Machine-learning estimates, not calculations

When a Zr interstitial neighboring a substitutional Ca impurity at the Hf site (Zr_{i}–Ca_{Hf}) in hafnium zirconium oxide (HfZrO4) in Pc, #7 (an ordered alloy) is calculated with ML-estimated HSE06 hybrid DFT (remark: shallow levels aren't counted), the transition level below conduction band (-3/-4) is 0.11 eV.

When Cd on C's site next to interstitial N in 4H-SiC in P63mc is calculated with ML-estimated HSE06 hybrid DFT (remark: shallow levels aren't counted), the transition level below conduction band (+1/0) is 2.1 eV.

We ran ML-predicted HSE06 hybrid DFT on a substitutional C impurity at the P site neighboring a substitutional Be impurity at the Ga site (C_{P}–Be_{Ga}) in zinc-blende GaP in F-43m, #216 (remark: shallow levels aren't counted) and found that its transition level below conduction band (+1/0) is 2.2 eV.

We ran surrogate HSE06 hybrid DFT on Be on Zn's site next to interstitial N in InGaZnO4 in P2/m (an ordered alloy) (remark: shallow levels aren't counted) and found that its transition level below conduction band (+3/+2) is 2.62 eV.

When a substitutional N impurity at the O site neighboring a substitutional Fe impurity at the Ti site (N_{O}–Fe_{Ti}) in rutile (TiO2) is calculated with estimated HSE06 hybrid DFT (remark: shallow levels aren't counted), the transition level below conduction band (-2/-3) is 0.16 eV.

When a substitutional Nb impurity at the Zr site neighboring a substitutional Mg impurity at the Zr site (Nb_{Zr}–Mg_{Zr}) in monoclinic ZrO2 is calculated with ML-HSE06 hybrid DFT (remark: shallow levels aren't counted), the transition level below conduction band (+1/-1) is 4.04 eV.

When a substitutional Sb impurity at the Al site neighboring a substitutional N impurity at the O site (Sb_{Al}–N_{O}) in corundum (Al2O3) is calculated with ML-predicted HSE06 hybrid DFT (remark: shallow levels aren't counted), the transition level below conduction band (+5/+4) is 7.87 eV.

When interstitial H neighboring a substitutional Li impurity at the Hf site (H_{i}–Li_{Hf}) in o-HfO2 in Pca21, #29 is calculated with ML-estimated HSE06 hybrid DFT (remark: shallow levels aren't counted), the transition level below conduction band (+1/0) is 5.15 eV.

When C on O's site next to Sr on La's site in rhombohedral LaAlO3 in R-3c is calculated with estimated HSE06 hybrid DFT (remark: shallow levels aren't counted), the transition level below conduction band (+1/-1) is 2.47 eV.

We ran ML-predicted HSE06 hybrid DFT on Al on Ge's site next to Si on Ge's site in alpha-quartz GeO2 in P3121 (remark: shallow levels aren't counted) and found that its transition level below conduction band (+1/0) is 4.89 eV.

When a substitutional P impurity at the O site neighboring a substitutional Mg impurity at the In site (P_{O}–Mg_{In}) in cubic In2O3 is calculated with estimated HSE06 hybrid DFT (remark: shallow levels aren't counted), the transition level below conduction band (+2/0) is 0.28 eV.

When a substitutional Na impurity at the Ga site neighboring a substitutional Mg impurity at the In site (Na_{Ga}–Mg_{In}) in CuAu-I ordered InGaAs2 (an ordered alloy) is calculated with ML-predicted HSE06 hybrid DFT (remark: shallow levels aren't counted), the transition level below conduction band (0/-1) is 0.49 eV.

We ran estimated HSE06 hybrid DFT on a substitutional Se impurity at the N site neighboring a substitutional Cl impurity at the N site (Se_{N}–Cl_{N}) in wurtzite GaN in P63mc, #186 (remark: shallow levels aren't counted) and found that its transition level below conduction band (+3/+1) is 0.58 eV.

We ran ML-estimated HSE06 hybrid DFT on an O interstitial neighboring a substitutional N impurity at the O site (O_{i}–N_{O}) in β-Ga2O3 in C2/m, #12 (remark: shallow levels aren't counted) and found that its transition level below conduction band (0/-1) is 1.64 eV.